Estimates from a network trained on simulations for real and hypothetical materials:

ML-r2SCAN+rVV10 predicts that a-AgSiS (atomic ratio Ag:Si:S = 16:37:47) (remark: a learned potential made the glass) has a density of 3.27 g/cm³.